Estimated by a model fitted to DFT

zincite (ZnO), Be atom at an interstitial site beside Zr in place of one Zn atom by surrogate HSE06 (remark: shallow levels aren't counted) → transition level above valence band (+4/+2) 2.02 eV
A-La2O3, P-on-O substitution paired with the Zr_La substitutional defect at nearest-neighbour distance by estimated HSE06 (remark: shallow levels aren't counted) → transition level above valence band (+6/+4) 2.07 eV
3C-SiC, vacancy on the C sublattice next to an interstitial Cu atom by estimated HSE06 (remark: shallow levels aren't counted) → ε(+1/0) above the valence band maximum 1.82 eV
rutile SnO2, one C atom in an interstitial position immediately neighbouring the V_O defect by surrogate HSE06 (remark: shallow levels aren't counted) → location of ε(+4/+2) above the valence band edge 1.68 eV
α-quartz SiO2, Al on Si's site next to a vacancy of Si by ML-predicted HSE06 (remark: shallow levels aren't counted) → transition level for -2/-3 relative to the VBM 5.5 eV
wurtzite AlN (space group P63mc), Y_Al substitutional defect and Te occupying one N site on neighbouring sites by surrogate HSE06 (remark: shallow levels aren't counted) → ε(+3/+2) − E_V 0.52 eV
sapphire (Al2O3), Cu on Al's site next to Sr on Al's site by estimated HSE06 (remark: shallow levels aren't counted) → ε(-2/-3) − E_V 4.57 eV
hafnon, HfSiO4, nearest-neighbor pair of a vacancy on the O site and substitutional Te on the O sublattice by ML-estimated HSE06 (remark: shallow levels aren't counted) → transition level above valence band (0/-2) 5.98 eV
rutile TiO2 (space group P42/mnm), vacancy of O next to interstitial vanadium (V, which isn't a vacancy) by ML-predicted HSE06 (remark: shallow levels aren't counted) → transition level (5+/4+) above E$_v$ 1.99 eV
2H-WS2 (space group P63/mmc), nearest-neighbour pair of one Cu atom in an interstitial position and a single Na atom replacing W by ML-HSE06 (remark: shallow levels aren't counted) → -1/-2 charge-state transition energy above the VBM 0.54 eV
monoclinic HfO2, Fe on the Hf sublattice in the first coordination shell of an empty Hf lattice site by ML-predicted HSE06 (remark: shallow levels aren't counted) → ε(-2/-3) − E_V 2.25 eV
Hf0.5Zr0.5O2 in hafnia's polar orthorhombic form, with Hf and Zr in alternate (001) planes, As on Hf's site next to Sr on Hf's site by ML-HSE06 (remark: shallow levels aren't counted) → ε(-1/-3) above the valence band maximum 3.8 eV